In place of calculations or measurements, all entries below give a machine-learned model's estimate of what the named method would yield. Some random noise has been added.

If you need the total binding energy (energy released on assembling the neutral cluster from isolated neutral defects) for the MgSb3V complex in silicon, ML-HSE06 gives 7.2 eV.
Turning to the first-neighbour pair formed by a single Nb atom replacing Ge and an empty Ge lattice site in SiGe (remark: all defects neutral), the ML-HSE06 binding energy amounts to 2.7 eV.
The ML-HSE06 neutral binding energy (referenced to the two isolated neutral defects, positive if pairing is favoured) for the nearest-neighbour configuration of one Mn atom in an interstitial position and In on the Si sublattice in SiGe (F-43m) is about 1.1 eV.
The defect-defect binding energy for Si (Fd-3m) with the Ge-on-Si substitution sitting right next to a substitutional Br atom (remark: all defects neutral), according to ML-HSE06, is 0.66 eV.
